Y4Fe7Ge6 in Im-3m, (211) surface; an ML model of the study of adsorption in HSE06+D4 (starting from r2SCAN's structures); adsorption energy of S by HSE06+D4 -3.2 eV
Ti$_4$N$_5$ in #12, (3 1 $\bar{2}$) facet; ML-BEEF-vdW, on RPBE's structures; adsorption energy of O by BEEF-vdW 0.2 eV
Ac$_7$Pd$_5$Tl in #63, (0 0 1) facet; an ML model of the study of adsorption in HSE06 (starting from r2SCAN's structures); adsorption energy of COOH by HSE06 -2.2 eV
Ta6W5Zn in Immm, (001) surface; ML-r2SCAN meta-GGA; adsorption energy of F by r2SCAN -2.1 eV